Neither calculated nor measured, every value below is a machine-learned model's estimate of what the named method would find. Some random noise has been added.

The value we adopt for the estimated r²SCAN segregation energy (dopant energy at the best interface site minus that inside the semiconductor) of an interstitial Pd atom at the interface of Si (110) with an overlayer of SrGe (remark: an idealized interface) is about -1.42 eV.
The estimated r²SCAN value of the best-site segregation energy for Be occupying one Si site at the PdSi/SiGe (110) interface (remark: an idealized interface) is about -1.31 eV.
If you need the interstitial binding energy (relative to the existing neutral cluster and a distant neutral interstitial, positive if bound) for the complex formed when the Nb interstitial joins a vacant site bordered by three P in substitutional positions in Ge, estimated HSE gives 3.2 eV.
The estimated r²SCAN number for the interfacial work of separation of the La (111)/Ti-terminated TiB2 (0001) (aluminium diboride type) stack with 6.3e14 atoms/cm² of C between the layers (remark: not checked against measurements) is 3.72 J m-2.
For the E_bind for neutral defects (energy released on pairing) of a Ni interstitial next to a Sc interstitial (Ni_i–Sc_i) in zinc-blende SiGe (alloy with ordered site occupancy), estimated HSE yields 1.3 eV.
The estimated HSE result for the binding energy (positive if they attract) (between neutral defects) of a Ga–N defect pair ($\mathrm{Ga_{Mg}}$–$\mathrm{N_{i}}$) in B1 magnesia is 4.8 eV.
Modelling the C_{S}–As_{S} complex in zinc-blende ZnS with estimated HSE, one finds that the complex binding energy for neutral pair from neutral constituents (positive if bound) is 1.1 eV.
In this work, the pair binding energy (neutral pair from neutral constituents, positive if bound) for the Ba_Si-Al_i associate in diamond cubic elemental silicon at the estimated HSE level is 3.03 eV.
[estimated HSE] The stepwise interstitial binding energy for the complex formed when one Zr atom in an interstitial position joins a dopant-vacancy complex of composition SbV in diamond cubic silicon (Fd-3m, No. 227) (remark: all defects neutral) is about 3.3 eV.
For a system consisting of the Cu (001)/VN (110) (rock salt type) boundary decorated with an amount of Cl equivalent to 0.14 ML (remark: this method has passed no lab check, and failed one on pairs that react), the estimated r2SCAN+rVV10 work of adhesion (energy per area to part the interface into relaxed surfaces, leaving the impurity where the energy is lower) is 1.69 J m-2.
For B occupying one Ge site at the interface between Ti (hcp) and Ge (110) (remark: an idealized interface), the estimated r²SCAN segregation energy (best interface site versus semiconductor bulk, negative values favour pile-up) is -1.09 eV.
